| Compound | Space group | Functional | Bulk modulus −V(∂P/∂V) [GPa] |
|---|---|---|---|
| Sr15Mg6In4Sn10 | P3m1 | ML-r²SCAN | 33 |
| Zr3Ir2LaGa2Al | Amm2 | ML-r²SCAN | 129 |
| Sr2Rh4Ga3Sn | P-4m2 | ML-r²SCAN | 102 |
| iron tantalum oxide (Fe6Ta4O19) | P-31m | ML-r²SCAN | 153 |
| strontium niobium fluoride (SrNb2F11) | Ibam | ML-r²SCAN | 54 |
| AuRh3CuAl6Zr2Sr3 | P-6m2 | ML-r²SCAN | 85 |
| sodium zinc gallium oxide (NaZn2GaO4) | I-42m | ML-r²SCAN | 116 |
| Zn-Co-Nb compound Zn10CoNb3 | P63/mmc | ML-r²SCAN | 134 |